Li2NbO2(PO4) (space group C2/m); ML-hybrid DFT (HSE06); predicted band gap 5.15 eV
Ag1 Ga2 Li1 O4 (space group #7); ML-hybrid DFT (HSE06); predicted band gap 2.56 eV
Cu1 F22 Fr1 Na3 Si3 Tl3 (space group #14); ML-hybrid DFT (HSE06); predicted band gap 3.76 eV
As3 Fe4 K2 P2 S9 (space group #2); ML-hybrid DFT (HSE06); predicted band gap 1.99 eV
NiRuAlMg (space group Pmmm); ML-hybrid DFT (HSE06); predicted band gap 0.00 eV
Al4 Ba1 In2 Se8 (space group #89); ML-hybrid DFT (HSE06); predicted band gap 2.24 eV
KPrMo2O8 (space group C2/c); ML-hybrid DFT (HSE06) (remark: 4f levels left out); predicted band gap 4.83 eV
N4 W3 (space group #62); ML-hybrid DFT (HSE06); predicted band gap 0.00 eV
Ac1 Nb1 O6 Ti1 (space group #10); ML-PBE0; predicted band gap 5.70 eV
Hf1 Te4 (space group #124); ML-hybrid DFT (HSE06); predicted band gap 0.00 eV
Al2 Sb2 Th1 (space group #139); ML-hybrid DFT (HSE06); predicted band gap 0.00 eV
C15H12AgF3N4O3S (space group P-1); ML-hybrid DFT (HSE06); predicted band gap 3.74 eV